# ML estimates for materials that may not exist (not first-principles results)

ZrSiSe/single-layer WS2 junction / ML-r2SCAN+rVV10 / unrelaxed work of separation W_sep 0.30 J/m²
monolayer BiOCl on ZrN(100) / ML-r2SCAN+rVV10 / unrelaxed work of separation W_sep 0.99 J/m²
Au(110)/single-layer arsenene junction / ML-r2SCAN+rVV10 / unrelaxed work of separation W_sep 1.00 J/m²
monolayer GeS on Ni(111) / ML-r2SCAN+rVV10 / unrelaxed work of separation W_sep 2.14 J/m²
monolayer SnSe on graphite / ML-r2SCAN+rVV10 / unrelaxed work of separation W_sep 0.35 J/m²
NbC(100)/single-layer BiOBr junction / ML-r2SCAN+rVV10 / unrelaxed work of separation W_sep 0.45 J/m²
Tl(10-10)/single-layer MoTe2 junction / ML-r2SCAN+rVV10 / unrelaxed work of separation W_sep 0.43 J/m²
monolayer Bi2Te3 on Mo(111) / ML-r2SCAN+rVV10 / unrelaxed work of separation W_sep 2.90 J/m²